compound	theory	remark	result
In0.6875Ga0.3125As0.4375Sb0.5625–AlSb heterointerface, (001) orientation, at the in-plane lattice constant of In0.875Al0.125As	ML-HSE06 with spin–orbit coupling	this method failed a lab check	valence-band edge of In0.6875Ga0.3125As0.4375Sb0.5625 above that of AlSb 0.28 eV
AlGaSb (Al fraction 0.1875)–InAs heterointerface, (001) orientation, at the in-plane lattice constant of ZnTe	ML-HSE06 with spin–orbit coupling	this method failed a lab check	valence-band edge of Al0.1875Ga0.8125Sb above that of InAs 0.53 eV